Q: What does ML-r²SCAN give for the (100) surface of K2PdSe2 (Immm)?
A: The valence band maximum below the vacuum level is 3.74 eV.

Task: estimate the ML-r²SCAN+U result for the (10-11) GeV(BO3)2 surface (R-3).
Answer: valence band maximum below the vacuum level 5.00 eV

Task: estimate the ML-r²SCAN result for a (101)-oriented surface of silver barium gallium oxide AgBa2GaO4 (I-42m).
Answer: valence band maximum below the vacuum level 3.71 eV

Task: estimate the ML-r²SCAN result for the (10-10) Si2CO2 surface (P3).
Answer: valence band maximum below the vacuum level 6.03 eV

Task: estimate the ML-r²SCAN+rVV10 result for the (01-2) CsSe2(NO2)F14 surface (P-1).
Answer: valence band maximum below the vacuum level 9.16 eV

Task: estimate the ML-r²SCAN result for the (100) KBi2TaTe2O10 surface (P-1).
Answer: valence band maximum below the vacuum level 5.48 eV

Q: What does ML-r²SCAN give for a (111)-oriented surface of lithium beryllium iodide Li6BeI8 (Fm-3m)?
A: The valence band maximum below the vacuum level is 6.12 eV.

Q: What does ML-r²SCAN+rVV10 give for a (100)-oriented surface of cesium calcium aluminum phosphide CsCaAlP2 (Pnma)?
A: The valence band maximum below the vacuum level is 2.23 eV.

Task: estimate the ML-r²SCAN result for the (100) orthorhombic Ag8GeS6 surface.
Answer: valence band maximum below the vacuum level 5.57 eV

Q: What does ML-r²SCAN+rVV10 give for a (110)-oriented surface of radium praseodymium silver telluride Ra2PrAg3Te5 (Pmmn) (remark: 4f levels left out)?
A: The valence band maximum below the vacuum level is 4.76 eV.

Q: What does ML-r²SCAN+rVV10 give for the (10-10) Mg(OH)Br surface (P6_3mc)?
A: The valence band maximum below the vacuum level is 6.69 eV.

Q: What does ML-r²SCAN give for a (100)-oriented surface of CO(SO4) (P4_122)?
A: The valence band maximum below the vacuum level is 9.22 eV.

Q: What does ML-r²SCAN+rVV10 give for the (012) AcSbS3 surface (P2_12_12_1)?
A: The valence band maximum below the vacuum level is 5.33 eV.

Q: What does ML-r²SCAN give for a (110)-oriented surface of beryllium zinc oxide BeZnO2 (I-42d)?
A: The valence band maximum below the vacuum level is 6.59 eV.

Q: What does ML-r²SCAN+U give for a (10-2)-oriented surface of titanium vanadium tungsten oxide TiV2WO10 (P2_1)?
A: The valence band maximum below the vacuum level is 8.39 eV.

Q: What does ML-r²SCAN+U give for a (10-12)-oriented surface of lithium iridium oxide Li7IrO6 (P6_3/mcm)?
A: The valence band maximum below the vacuum level is 3.76 eV.

Task: estimate the ML-r²SCAN result for the (103) surface of Sc2NiO4 (I4/mmm).
Answer: valence band maximum below the vacuum level 5.34 eV

Task: estimate the ML-r²SCAN+rVV10 result for the (0001) surface of KLaSe2 (R-3m).
Answer: valence band maximum below the vacuum level 2.67 eV

Q: What does ML-r²SCAN give for the (021) SrB2C14 surface (Cmm2)?
A: The valence band maximum below the vacuum level is 4.04 eV.

Task: estimate the ML-r²SCAN+D3 result for a (121)-oriented surface of calcium thorium tin nitride Ca2ThSnN4 (P2/c).
Answer: valence band maximum below the vacuum level 3.45 eV

Task: estimate the ML-r²SCAN+rVV10 result for the (001) K2Mg9Cd3Bi2Te16 surface (I-42m).
Answer: valence band maximum below the vacuum level 3.81 eV

Q: What does ML-r²SCAN give for the (01-11) Zn5In4SiAs2P4N8 surface (P-3m1)?
A: The valence band maximum below the vacuum level is 4.56 eV.

Task: estimate the ML-r²SCAN result for the (310) Ba4Sc4Ag4Te9Se3 surface (C2/m).
Answer: valence band maximum below the vacuum level 4.68 eV

Q: What does ML-r²SCAN give for a (11-2)-oriented surface of indium gallium aluminum oxide In2GaAlO6 (Cm)?
A: The valence band maximum below the vacuum level is 6.75 eV.

Q: What does ML-r²SCAN+rVV10 give for the (010) As2Te3 surface (P2_1/c)?
A: The valence band maximum below the vacuum level is 4.92 eV.

Task: estimate the ML-r²SCAN+U+rVV10 result for a (100)-oriented surface of lithium rhenium oxide LiReO4 (I-4).
Answer: valence band maximum below the vacuum level 8.90 eV

Q: What does ML-r²SCAN give for the (110) Ca3Al2Ge3O12 garnet surface?
A: The valence band maximum below the vacuum level is 6.02 eV.

Q: What does ML-r²SCAN give for the (100) surface of KN3O4 (P21/c)?
A: The valence band maximum below the vacuum level is 6.73 eV.

Task: estimate the ML-r²SCAN result for the (01-11) Sr2SeCl2 surface (P-3m1).
Answer: valence band maximum below the vacuum level 5.54 eV

Task: estimate the ML-r²SCAN result for the (001) GeO2 surface (Immm).
Answer: valence band maximum below the vacuum level 8.30 eV

Q: What does ML-r²SCAN+rVV10 give for the (10-10) SeTe surface (P3_221)?
A: The valence band maximum below the vacuum level is 5.09 eV.

Q: What does ML-r²SCAN+U give for a (001)-oriented surface of thallium zirconium niobium oxide TlZrNbO6 (P-1)?
A: The valence band maximum below the vacuum level is 7.25 eV.